Calculated results with some random noise added

m-hafnia, complex of an interstitial F atom and a S dopant on an O site (F_i–S_O) by approximate hybrid DFT (HSE06) (remark: S_O–F_i can rearrange into a lower defect; the host may rearrange around F_i(0); F_i can rearrange into a lower defect) → Eb (isolated defects minus complex) for neutral pair from neutral constituents 1.67 eV
4H-silicon carbide, complex of a C interstitial and a Ge dopant on a Si site (C_i–Ge_Si) by approximate hybrid DFT (HSE06) → transition level ε(+/2+) measured from the VBM 1.05 eV